orthorhombic Sb2Se3(100)/orthorhombic Ta3N5(001) was studied in ML-r2SCAN+rVV10 with HSE06 band edges, where its E_v(film) - E_v(substrate) equals -0.14 eV.
Within ML-r2SCAN+rVV10, the (001) surface of BaSnBi (Cmcm) is found to have an E_vac − E_F of 3.34 eV.